## bilayer TaTe2
ML-r2SCAN+rVV10 results
remark: this method failed a lab check
W_sep: 0.41 J m-2

## bilayer InHfSe3
ML-r2SCAN+rVV10 results
remark: this method failed a lab check
W_sep: 0.28 J m-2

## bilayer NiPS₃
ML-r2SCAN+rVV10 results
remark: this method failed a lab check
W_sep: 0.28 J m-2

## bilayer SrHI
ML-r2SCAN+rVV10 results
remark: this method failed a lab check
W_sep: 0.25 J m-2

## bilayer GaSi
ML-r2SCAN+rVV10 results
remark: this method failed a lab check
W_sep: 0.36 J m-2

## bilayer WO₂
ML-r2SCAN+rVV10 results
remark: this method failed a lab check
W_sep: 0.43 J m-2

## bilayer CuS₂Cl
ML-r2SCAN+rVV10 results
remark: this method failed a lab check
W_sep: 0.27 J m-2

## bilayer CrPSe4
ML-r2SCAN+rVV10 results
remark: this method failed a lab check
W_sep: 0.27 J m-2

## bilayer TaRuSe4
ML-r2SCAN+rVV10 results
remark: this method failed a lab check
W_sep: 0.36 J m-2

## bilayer NbRuTe₄
ML-r2SCAN+rVV10 results
remark: this method failed a lab check
W_sep: 0.37 J m-2

## bilayer Nb₂AuTe₄
ML-r2SCAN+rVV10 results
remark: this method failed a lab check
W_sep: 0.43 J m-2

## bilayer NbInTe6
ML-r2SCAN+rVV10 results
remark: this method failed a lab check
W_sep: 0.32 J m-2

## bilayer GaP2
ML-r2SCAN+rVV10 results
remark: this method failed a lab check
W_sep: 0.36 J m-2

## bilayer TiO3
ML-r2SCAN+rVV10 results
remark: this method failed a lab check
W_sep: 0.40 J m-2

## bilayer Nb₃SBr₇
ML-r2SCAN+rVV10 results
remark: this method failed a lab check
W_sep: 0.25 J m-2

## bilayer Ta₂AgF₁₂
ML-r2SCAN+rVV10 results
remark: this method failed a lab check
W_sep: 0.26 J m-2